Approximate values: calculated results with some random noise added.

According to approximate r2SCAN+rVV10 with HSE06 band edges, the valence band step from LaNbO4 to SiO2 for a SiO2(110) [I-42d]/monoclinic LaNbO4(110) heterostructure equals about -1.52 eV.
In the approximate HSE06 description of C_i diffusion in boron arsenide (F-43m, zinc-blende, q = 0, unpaired electrons: 2) (remark: If the spin changes on the way, to 0 unpaired electrons, the barrier in r2SCAN could be as low as 0.84 eV; If the spin changes on the way, to 0 unpaired electrons, the barrier in HSE06 could be as low as 0.78 eV), the migration barrier for 3D diffusion is 0.87 eV.
According to approximate r2SCAN, the unrelaxed W_sep for a-Al2O3 covered by crystalline Hf3ScN4, interfacial oxygen 7 nm⁻² (remark: a learned potential made the glass) equals 5.26 J/m².
According to approximate r2SCAN (VASP, unrelaxed, k points: 2, spin orbit: False), the shift in the Schottky barrier for electrons for silicon contacted by amorphous Hf0.50Si0.50 (sample 2) with P in place of Si at site 1 of plane 5 (4 neighboring Si atoms) equals about -0.56 eV.
The short answer is that the approximate r2SCAN migration barrier for 3D diffusion for H_i diffusion in aluminum arsenide (F-43m, zinc-blende, q = +1) is 0.5 eV.
For reference, the approximate r2SCAN+rVV10 with HSE06 band edges valence band step from MgAl2S4 to HfNBr for monolayer MgAl2S4 stacked on monolayer HfNBr (remark: this method failed a lab check: barrier for holes) is about -0.7 eV.
